Estimated by a model fitted to DFT

With ML-r2SCAN+rVV10, we obtain for P21/m ZrTe3(001) on P42/mnm SnO2(100) (remark: this method failed a lab check: work of separation) a work of separation of 0.4 J/m².
With ML-r2SCAN+rVV10, we obtain for Ni$_{2}$B(110) (I4/mcm)/Li$_{2}$CN$_{2}$(100) (I4/mmm) (remark: this method failed a lab check: work of separation) a work of separation of 1.1 J/m².
With ML-r2SCAN+rVV10, we obtain for NiAs(10$\bar{1}$0) (P6$_{3}$/mmc)/InF$_{3}$(01$\bar{1}$2) (R$\bar{3}$c) (remark: this method failed a lab check: work of separation) a work of separation of 0.5 J/m².
Calculations on CaTi$_{2}$O$_{4}$(001) (Cmcm)/La$_{2}$BiO$_{2}$(101) (I4/mmm) with ML-r2SCAN+rVV10 yield a work of separation of 1.2 J/m².
With ML-r2SCAN+rVV10, we obtain for R-3m HgIn(01-12) on P42/nmc ZrO2(101) (remark: this method failed a lab check: work of separation) a work of separation of 0.5 J/m².
With ML-r2SCAN+rVV10, we obtain for Nb$_{5}$Te$_{4}$(100) (I4/m)/CaAg(111) (Cmcm) a work of separation of 0.8 J/m².
With ML-r2SCAN+rVV10, we obtain for the Zn(0001)/Ta-terminated 211 MAX-type Ta$_{2}$AlC(0001) interface (remark: this method has passed no lab check, and failed one on pairs that react) a work of separation of 3.5 J/m².
With ML-r2SCAN+rVV10, we obtain for ZrB$_{12}$(111) (Fm$\bar{3}$m)/BaAgP(0001) (P6$_{3}$/mmc) (remark: this method failed a lab check: work of separation) a work of separation of 1.3 J/m².
With ML-r2SCAN+rVV10, we obtain for Pd$_{2}$B(101) (Pnnm)/YSi$_{2}$(101) (I4$_{1}$/amd) a work of separation of 2.7 J/m².
Calculations on WTe$_{2}$(001) (Pmn2$_{1}$)/Na(100) (Im$\bar{3}$m) with ML-r2SCAN+rVV10 yield a work of separation of 0.7 J/m².
With ML-r2SCAN+rVV10, we obtain for TiRu(110) (Pm$\bar{3}$m)/NbPd$_{3}$(112) (I4/mmm) a work of separation of 4.6 J/m².
Calculations on BaS$_{3}$(100) (P$\bar{4}$2$_{1}$m)/SrF$_{2}$(111) (Fm$\bar{3}$m) with ML-r2SCAN+rVV10 yield a work of separation of 0.5 J/m².
Calculations on the Mg(0001)/X1 oxyorthosilicate-type La$_{2}$SiO$_{5}$(100) interface with ML-r2SCAN+rVV10 (remark: this method failed a lab check: a work of adhesion's change between two substrates) yield a work of separation of 0.9 J/m².
Calculations on the Pt(111)/anti-CdI2-type Nb$_{2}$C(01$\bar{1}$1) interface with ML-r2SCAN+rVV10 (remark: this method has passed no lab check, and failed one on pairs that react) yield a work of separation of 4.6 J/m².
With ML-r2SCAN+rVV10, we obtain for Os(0001) (P6$_{3}$/mmc)/ZnGeO$_{3}$(0001) (R$\bar{3}$) (remark: this method failed a lab check: work of separation) a work of separation of 1.2 J/m².
Calculations on NbP(001) (I4$_{1}$md)/MgCu$_{2}$(100) (Fd$\bar{3}$m) with ML-r2SCAN+rVV10 yield a work of separation of 3.3 J/m².